Approximate values from a learned model for possibly hypothetical materials (not calculations):

Crystal	Space group	Case	Method	Remark	Result
CuGeGaC3	I-42d	-	ML-r²SCAN	-	estimated bandgap 0.2 eV
Cr$_3$Ga/GaN (0001) interface	-	-	ML-r²SCAN with HSE06 band edges	this method failed a lab check	n-SBH 0.7 eV
Au$_2$Ga$_4$PaTa	P3m1	-	ML-r²SCAN+rVV10	-	modulus of rigidity 48 GPa
SrErCuS3	Cmcm	(010) surface	ML-r²SCAN	4f levels left out	ionization potential 2.7 eV
Cl$_5$K$_2$MgRb	Immm	-	ML-HSE	-	estimated bandgap 6.0 eV
RhSi/β-Ga$_2$O$_3$ (100) interface	-	-	ML-r²SCAN with HSE06 band edges	this method failed a lab check	n-SBH 0.4 eV
B$_{17}$O$_{36}$SbY$_6$ (001)	P1	-	ML-r²SCAN	-	specific surface energy 0.6 J m⁻²
amorphous Sb22Ge2Se55Te21	-	-	an ML model of a learned potential	-	density ρ 5.2 g/cm³
calcium oxide (CaO)	Fm$\bar{3}$m	Ca vacancy migration, ion charge: 2, path: the easiest	ML-r²SCAN on a learned potential's paths	-	diffusion energy barrier 2.1 eV
Ag2SiTe3	P21/c	(10-2) surface	an ML model of the study of adsorption in HSE06+D4 (starting from r²SCAN+rVV10's structures)	-	S adsorption energy (HSE06+D4) 0.1 eV
F$_4$In$_2$Pa	P$\bar{1}$	-	ML-HSE	-	estimated bandgap 0.0 eV
AlP/In$_{0.5625}$Al$_{0.125}$Ga$_{0.3125}$As heterojunction, strained to GaP (001)	-	-	ML-HSE06 + SOC	this method failed a lab check	conduction band step from AlP to In$_{0.5625}$Al$_{0.125}$Ga$_{0.3125}$As 0.0 eV